Estimates, from a fitted model

Here we consider CdIn₈Se₁₃, which has an ML-estimated bandgap of 2.1 eV.